Learned estimates of DFT results for real and hypothetical materials (not first-principles results):

With ML-r²SCAN+rVV10, we obtain for amorphous As80Te12Ge8 oxide (remark: a learned potential made the glass) a Young's modulus (Y) of 46.8 GPa.